Estimates for ideal, clean interfaces

| Compound | Functional | Remark | Result |
|---|---|---|---|
| ThTe (100) [Pm-3m] on a CuSe2 (101) [Pnnm] substrate | ML-r2SCAN+rVV10 | - | work per unit area to separate the interface into two free surfaces 4.87 J/m^2 |
| Au (100) [Fm-3m] on a Ga2AsP (001) [P-4m2] [zincblende (100)] substrate | ML-r2SCAN+rVV10 | this method failed a lab check: work of separation | work per unit area to separate the interface into two free surfaces 1.51 J/m^2 |
| Hf5Si3 (10-10) [P6_3/mcm] on a NdPt2 (110) [Fd-3m] substrate | ML-r2SCAN+rVV10 | - | work per unit area to separate the interface into two free surfaces 4.17 J/m^2 |
| P4/mmm SrNb4O6(001) on P63mc CdS(10-10) | ML-r2SCAN+rVV10 | this method failed a lab check: work of separation | work per unit area to separate the interface into two free surfaces 1.03 J/m^2 |
| Ti2GaN (0001) [P6_3/mmc] on a TbZn (111) [Pm-3m] substrate | ML-r2SCAN+rVV10 | - | work per unit area to separate the interface into two free surfaces 3.33 J/m^2 |
| Lu (0001) [P6_3/mmc] on a Pt2Ge3 (100) [Pnma] substrate | ML-r2SCAN+rVV10 | - | work per unit area to separate the interface into two free surfaces 3.88 J/m^2 |
| SrPd2 (100) [Fd-3m] on a CoAsS (010) [Pca2_1] substrate | ML-r2SCAN+rVV10 | this method failed a lab check: work of separation | work per unit area to separate the interface into two free surfaces 1.83 J/m^2 |
| Sr3SnO (110) [Pm-3m] on a Na2Te (110) [Fm-3m] substrate | ML-r2SCAN+rVV10 | this method failed a lab check: work of separation | work per unit area to separate the interface into two free surfaces 0.65 J/m^2 |
| YRh2 (111) [Fd-3m] on a Bi2Te3 (0001) [R-3m] substrate | ML-r2SCAN+rVV10 | this method failed a lab check: work of separation | work per unit area to separate the interface into two free surfaces 1.99 J/m^2 |
| Pb (111)/Al-terminated LiAlO2 (101) (γ-LiAlO2 type) interface | ML-r2SCAN+rVV10 | this method failed a lab check: a work of adhesion's change between two substrates | reversible work per unit area to separate the interface into two free surfaces 0.59 J/m^2 |
| RbHoSe2 (11-20) [R-3m] on a KYS2 (0001) [R-3m] substrate | ML-r2SCAN+rVV10 | - | work per unit area to separate the interface into two free surfaces 0.33 J/m^2 |
| V6Si5 (010) [Ibam] on a LiNbO2 (0001) [P6_3/mmc] substrate | ML-r2SCAN+rVV10 | this method failed a lab check: work of separation | work per unit area to separate the interface into two free surfaces 0.86 J/m^2 |
| TeO2 (101) [P4_12_12] on a Ca3PN (100) [Pm-3m] substrate | ML-r2SCAN+rVV10 | - | work per unit area to separate the interface into two free surfaces 2.27 J/m^2 |
| Tc (10-11) [P6_3/mmc] on a HfIr3 (111) [Pm-3m] substrate | ML-r2SCAN+rVV10 | - | work per unit area to separate the interface into two free surfaces 5.74 J/m^2 |
| CdSnAs2 (101) [I-42d] on a TiO2 (100) [P4_2/mnm] substrate | ML-r2SCAN+rVV10 | - | work per unit area to separate the interface into two free surfaces 0.35 J/m^2 |
| YMg (100) [Pm-3m] on a HfZrO4 (001) [P-1] [baddeleyite (001)] substrate | ML-r2SCAN+rVV10 | this method failed a lab check: work of separation | work per unit area to separate the interface into two free surfaces 3.11 J/m^2 |
| P42/mnm MoO2(101) on C2/m Pt3Si(11-1) | ML-r2SCAN+rVV10 | - | work per unit area to separate the interface into two free surfaces 2.59 J/m^2 |
| I-42m Cu2HgSiTe4(001) on I-42d AgInS2(101) | ML-r2SCAN+rVV10 | - | work per unit area to separate the interface into two free surfaces 0.49 J/m^2 |
| UO3 (100) [Pm-3m] on a MgS (100) [Fm-3m] substrate | ML-r2SCAN+rVV10 | - | work per unit area to separate the interface into two free surfaces 0.55 J/m^2 |
| Fm-3m CoSi2(111) on Fd-3m Si(111) | ML-r2SCAN+rVV10 | this method failed a lab check: work of separation | work per unit area to separate the interface into two free surfaces 3.19 J/m^2 |
| Ta2C (0001) [P-3m1] on a SrCN2 (11-20) [R-3m] substrate | ML-r2SCAN+rVV10 | this method failed a lab check: work of separation | work per unit area to separate the interface into two free surfaces 1.18 J/m^2 |
| YPt2 (100) [Fd-3m] on a Pd7Se2 (001) [P2_1/c] substrate | ML-r2SCAN+rVV10 | - | work per unit area to separate the interface into two free surfaces 3.73 J/m^2 |
| NiAs (10-11) [P6_3/mmc] on a Mo3Si (111) [Pm-3n] substrate | ML-r2SCAN+rVV10 | - | work per unit area to separate the interface into two free surfaces 3.88 J/m^2 |
| I-42m Zr3GeO8(001) on R-3m NaYS2(10-14) | ML-r2SCAN+rVV10 | - | work per unit area to separate the interface into two free surfaces 0.89 J/m^2 |
| CuS2 (110) [Pa-3] on a Ni2B (101) [I4/mcm] substrate | ML-r2SCAN+rVV10 | - | work per unit area to separate the interface into two free surfaces 2.4 J/m^2 |
| GeO2 (100) [P4_2/mnm] on an YF3 (010) [Pnma] substrate | ML-r2SCAN+rVV10 | - | work per unit area to separate the interface into two free surfaces 0.37 J/m^2 |
| Al (111) [Fm-3m] on a CsPbCl3 (110) [Pm-3m] substrate | ML-r2SCAN+rVV10 | this method failed a lab check: work of separation | work per unit area to separate the interface into two free surfaces 0.35 J/m^2 |
| NbIr3 (111) [Pm-3m] on a PtCoO2 (0001) [R-3m] substrate | ML-r2SCAN+rVV10 | - | work per unit area to separate the interface into two free surfaces 6.46 J/m^2 |
| YSi (111) [Cmcm] on a NbAs (101) [I4_1md] substrate | ML-r2SCAN+rVV10 | - | work per unit area to separate the interface into two free surfaces 2.1 J/m^2 |
| Mg(0001) on Na2O(111) (antifluorite structure) | ML-r2SCAN+rVV10 | this method failed a lab check: a work of adhesion's change between two substrates | reversible work per unit area to separate the interface into two free surfaces 0.28 J/m^2 |
| Co2Si (100) [Pnma] on a Nb3Pt (100) [Pm-3n] substrate | ML-r2SCAN+rVV10 | - | work per unit area to separate the interface into two free surfaces 5.37 J/m^2 |
| Pm-3m FeRh(100) on P3121 Te(10-10) | ML-r2SCAN+rVV10 | this method failed a lab check: work of separation | work per unit area to separate the interface into two free surfaces 2.55 J/m^2 |